Neural-network predictions

- LiSrYS3 (C2/m), (001) surface, from the bulk band edges: ML-r²SCAN+rVV10 VBM depth below vacuum 4.7 eV
- cubic Y3Al5O12(110) surface (Ia-3d), from the bulk band edges: ML-HSE06 hybrid DFT VBM depth below vacuum 7.9 eV
- orthorhombic CaLa3Y5O13(001) surface (Pnma), from the bulk band edges: ML-HSE06 hybrid DFT VBM depth below vacuum 5.8 eV
- CoTeO3 (R-3c), (11-20) surface, from the bulk band edges: ML-r²SCAN+U VBM depth below vacuum 6.1 eV
- tetragonal K7Co7O16(100) surface (P-4), from the bulk band edges: ML-r²SCAN+U VBM depth below vacuum 4.5 eV
- LuWO4 (Cmmm), (111) surface, from the bulk band edges: ML-r²SCAN+U VBM depth below vacuum 5.1 eV
- orthorhombic NiAl2S4(010) surface (Imma), from the bulk band edges: ML-r²SCAN+rVV10 VBM depth below vacuum 6.0 eV
- C2H8ONI (P-1), (11-2) surface, from the bulk band edges: ML-r²SCAN+rVV10 VBM depth below vacuum 6.1 eV
- orthorhombic BiSeCl(011) surface (Pnma), from the bulk band edges: ML-HSE06 hybrid DFT VBM depth below vacuum 6.7 eV
- trigonal Ba2Sr2BeO5(10-12) surface (P-3m1), from the bulk band edges: ML-r2SCAN meta-GGA VBM depth below vacuum 3.3 eV
- TiV2O4 (I41/a), (112) surface, from the bulk band edges: ML-r²SCAN+U VBM depth below vacuum 3.9 eV
- rhombohedral Nb6ZnFe5O24(11-20) surface (R3m), from the bulk band edges: ML-HSE06 hybrid DFT VBM depth below vacuum 7.5 eV
- triclinic Rb3NaGa4O8(-121) surface (P-1), from the bulk band edges: ML-r2SCAN meta-GGA VBM depth below vacuum 5.4 eV
- Pa2Bi2Mo3O17 (P21/c), (10-2) surface, from the bulk band edges: ML-HSE06 hybrid DFT VBM depth below vacuum 8.1 eV
- monoclinic Ca2ZnSbP(100) surface (P21/m), from the bulk band edges: ML-HSE06 hybrid DFT VBM depth below vacuum 3.3 eV
- monoclinic Ca4SnTe5(401) surface (C2/m), from the bulk band edges: ML-r²SCAN+rVV10 VBM depth below vacuum 4.6 eV